Surrogate-model predictions

We ran ML-predicted r2SCAN+rVV10 on Cu (111) on a Ti-terminated Ti3SiC2 (0001) substrate (remark: this method has passed no lab check, and failed one on pairs that react) and found that its work of separation (WoS) is 4.14 J/m².
When Pt2Si3 (0001) covered by TiSe (10-10) is calculated with ML-predicted r2SCAN+rVV10, the work of interfacial separation is 1.34 J/m².
We ran ML-predicted r2SCAN+rVV10 on P63/mmc AuSn(0001) on P63mc Ru7B3(0001) and found that its work of interfacial separation is 3.36 J/m².
We ran ML-predicted r2SCAN+rVV10 on Fm-3m Ir(100) on P213 RhSi(110) and found that its work of interfacial separation is 4.77 J/m².
When MoN (10-11) covered by LaGa2 (0001) is calculated with ML-predicted r2SCAN+rVV10, the work of interfacial separation is 2.89 J/m².
When CaMg2N2 (10-11) covered by YBO3 (100) is calculated with ML-predicted r2SCAN+rVV10, the work of interfacial separation is 1.31 J/m².
We ran ML-predicted r2SCAN+rVV10 on P42/nmc ZrO2(100) on R-3 MgPdF6(01-12) and found that its work of interfacial separation is 0.86 J/m².
When CaO (100) covered by Cu2MgSiSe4 (110) is calculated with ML-predicted r2SCAN+rVV10, the work of interfacial separation is 0.59 J/m².
We ran ML-predicted r2SCAN+rVV10 on Im-3m Mo(110) on Pmmn RuB2(100) and found that its work of interfacial separation is 4.99 J/m².
We ran ML-predicted r2SCAN+rVV10 on P6/mmm YB2(10-11) on F-43m YPtSb(110) (remark: this method failed a lab check: work of separation) and found that its work of interfacial separation is 1.97 J/m².
When trigonal Pr2O3 (0001) covered by YRh2 (111) is calculated with ML-predicted r2SCAN+rVV10 (remark: this method failed a lab check: work of separation), the work of interfacial separation is 1.74 J/m².
When NdCd (100) covered by CoGa (111) is calculated with ML-predicted r2SCAN+rVV10, the work of interfacial separation is 3.75 J/m².